| formula | space group | method | remark | result |
|---|---|---|---|---|
| K4Rb2SnO5 | P2_1, no. 4 | ML-DFT (r2SCAN) | - | hole mass 16 m_e |
| amorphous S0.67As0.19Ge0.09Ga0.05 | - | ML-r²SCAN+D3 | a learned potential made the glass | formation energy -0.2 eV/atom |